| crystal | space group | method | energy of the lowest-lying plasmon [eV] |
|---|---|---|---|
| Y<sub>2</sub>NiRh intermetallic | Amm2, orthorhombic | ML-r²SCAN | 10.8 |
| Y15Zr7Sc7Zn4Au | I4mm | ML-r²SCAN | 13.1 |
| Mg2HfZr9 | P4/mmm | ML-r²SCAN | 16.1 |
| Sc<sub>4</sub>Rh<sub>2</sub>NiAu intermetallic | R-3m, rhombohedral | ML-r²SCAN | 12.2 |
| Pt<sub>3</sub>Mg<sub>8</sub>AsTe<sub>4</sub> | R-3m, rhombohedral | ML-r2SCAN+rVV10 | 15.5 |
| BaZn<sub>4</sub> intermetallic | Cmcm, orthorhombic | ML-r²SCAN | 10.1 |
| NiAg6Zr2 | P4/mmm | ML-r²SCAN | 9.9 |
| WMo<sub>2</sub>CrLa<sub>2</sub>N<sub>6</sub> | R-3m, rhombohedral | ML-r²SCAN | 14.0 |
| CaPdPt<sub>2</sub>Pb<sub>2</sub> intermetallic | P-3m1, trigonal | ML-r²SCAN | 11.6 |
| LuMn3Si2 | P63/mmc | ML-r²SCAN | 17.4 |
| Y<sub>6</sub>Ti<sub>3</sub>Si<sub>9</sub>Pt<sub>4</sub>Au<sub>8</sub> | R-3m, rhombohedral | ML-r²SCAN | 15.3 |
| Ba<sub>4</sub>Au<sub>5</sub> intermetallic | P6<sub>3</sub>/mcm, hexagonal | ML-r²SCAN | 7.9 |
| Y<sub>2</sub>Au<sub>3</sub>Zn<sub>2</sub> intermetallic | Cmcm, orthorhombic | ML-r²SCAN | 11.9 |
| Y<sub>3</sub>Sc<sub>2</sub>Al intermetallic | P-3m1, trigonal | ML-r²SCAN | 12.6 |
| Zr<sub>2</sub>Ni<sub>2</sub>N<sub>3</sub> (zirconium nickel nitride) | C2/m, monoclinic | ML-r²SCAN | 16.3 |
| LiSnTa<sub>2</sub>Te<sub>4</sub> (lithium tin tantalum telluride) | P2/m, monoclinic | ML-r2SCAN+rVV10 | 18.0 |
| Ti<sub>10</sub>Bi<sub>4</sub>O<sub>3</sub> (titanium bismuth oxide) | I4/mmm, tetragonal | ML-r2SCAN+rVV10 | 16.2 |
| Mn<sub>2</sub>IrGe (manganese iridium germanide) | P4/mmm, tetragonal | ML-r²SCAN | 18.8 |
| SrTeSn<sub>4</sub> | Cmcm, orthorhombic | ML-r²SCAN | 12.9 |
| La<sub>2</sub>Mn<sub>5</sub>Si (lanthanum manganese silicide) | Imm2, orthorhombic | ML-r²SCAN | 13.2 |
| Cu<sub>15</sub>Ge<sub>4</sub> (copper germanide) | I-43d, cubic | ML-r²SCAN | 16.3 |
| Ge2SnRh | P21/m | ML-r2SCAN+rVV10 | 16.9 |
| Sc6Rh5Ni7 | P63/mcm | ML-r²SCAN | 9.9 |
| LaScSi<sub>2</sub> (lanthanum scandium silicide) | Pnma, orthorhombic | ML-r²SCAN | 14.3 |